ML-RPBE predicts that the (011) surface of Sr6IrN (C2/m) has a RPBE adsorption energy of H of -0.7 eV.